Neural-network predictions for known or invented materials (not calculations):

crystal; space group; theory; result
Dy₃InO₆; #36; ML-r2SCANh; clamped-ion dielectric permittivity ε(∞) 3.96
ScWN₃; #161; ML-r2SCAN; r2SCAN high-frequency relative permittivity 11.3
Li₁₀B₁₄O₂₅Cl₂; #196; ML-r2SCAN; clamped-ion dielectric permittivity ε(∞) 2.73
BaCaSnO4; P21/m; ML-HSE06; clamped-ion dielectric permittivity ε(∞) 3.28
SrCu(OH)₄·H₂O; #13; ML-r2SCAN; clamped-ion dielectric permittivity ε(∞) 2.87
RbNaTe₅; #20; ML-r2SCAN; r2SCAN high-frequency relative permittivity 13.0
HgGa₂Te₂; #187; ML-HSE06, on the structure from r2SCAN+D4; high-frequency dielectric constant (HSE06) 8.6
Ra2CuWO6; I4/mmm; ML-r2SCAN; clamped-ion dielectric permittivity ε(∞) 5.31